Machine-learning estimates for known or invented materials

Within ML-r²SCAN, a neutral Mo vacancy in Ti3Al10Cr9MoC9 (space group R-3m) (Mo-rich) is found to have a formation energy of 2.81 eV.